Estimates for ideal, clean interfaces

Q: What does ML-predicted r2SCAN+rVV10 give for a trigonal Ti2O(01-11)/monoclinic Pt3Si(11-1) junction?
A: The interfacial work of separation is 4.03 J/m2.